| compound | symmetry | theory | lightness (L*) |
|---|---|---|---|
| CuIr2Zr | #123 | ML-r2SCAN | 80.2 |
| La2Ni3V2 | Cmcm | ML-r2SCAN | 80.2 |
| Ni2LaCaP2 | #164 | ML-r2SCAN+rVV10 | 68.9 |
| Au4CdSr2Si3 | #115 | ML-r2SCAN | 78.3 |